To the reader: each result here is what a machine-learned model estimates the named functional would give, not a calculation or measurement. Some random noise has been added.

The ML-estimated r2SCAN number for the work of separation (relaxed separated slabs minus the joined interface, per unit area, with the impurity on its preferred side) of a layer of Bi(0001) on a substrate of Sc-ended ScB2(0001) (aluminium diboride structure) with an amount of C equivalent to 1.14 ML sandwiched between them (remark: not checked against measurements) is about 0.9 J/m².
We report the ML-estimated r2SCAN film-substrate work of separation (including relaxation, with the impurity remaining on the surface where it is more stable) for the Bi(0001)/RuB2(110) (ruthenium diboride structure) interface after the addition of a sheet density of 7.6e14 P atoms per cm² (remark: not checked against measurements) as about 0.3 J/m².
ML-estimated r2SCAN+rVV10 impurity-modified work of separation for a film of W(110) on MoSi2(101) (molybdenum disilicide structure) with 12.4 Cl atoms per square nanometre at the interface (remark: this method has passed no lab check, and failed one on pairs that react): 1.25 J/m².
Within the ML-estimated r2SCAN approximation, the relaxed work of separation for an overlayer of Au(001) on WO3(001) (monoclinic tungsten trioxide structure) with B at an areal density of 12.9 nm^-2 at the buried interface (remark: not checked against measurements) takes the value about 0.91 J/m².
